Estimated by a model fitted to DFT

| formula | case | functional | remark | result |
|---|---|---|---|---|
| 4H-SiC | complex of a germanium-on-silicon substitution and a gold-on-carbon substitution (GeSi–AuC) | ML-predicted hybrid DFT (HSE06) | shallow levels aren't counted | double acceptor level (-/2-) above E<sub>v</sub> 2.52 eV |
| hafnon (HfSiO<sub>4</sub>) | complex of an yttrium-on-hafnium substitution and a scandium-on-hafnium substitution (YHf–ScHf) | ML-estimated hybrid DFT (HSE06) | - | binding energy E<sub>b</sub> for Sc<sub>Hf</sub>[0] + Y<sub>Hf</sub>[0] -> (Sc<sub>Hf</sub>-Y<sub>Hf</sub>)[0] (> 0 is attractive) 0.37 eV |